Rough figures, taken from calculations and perturbed at random

{"formula": "CdTe", "sg": "F-43m", "case": "Fe migration by the interstitial mechanism, zinc-blende, charge +2, unpaired electrons: 4", "xc": "approximate r2SCAN", "remark": "The search reached its limit of time before it had tried every likely hop, so a lower path is likelier than usual", "migration barrier (in all three dimensions) [eV]": 0.47}